Na2Sc2US6 (C2/m) | ML-HSE06 | estimated minimum vertical gap between the valence and conduction bands 2.54 eV
O6PtZr2 (R-3m) | ML-r2SCAN | estimated minimum vertical gap between the valence and conduction bands 2.14 eV
Ge16H17IO5S (Pnma) | ML-r2SCAN+rVV10 | estimated minimum vertical gap between the valence and conduction bands 2.40 eV
LiSrGaF6 (P21/c) | ML-r2SCAN | estimated minimum vertical gap between the valence and conduction bands 7.46 eV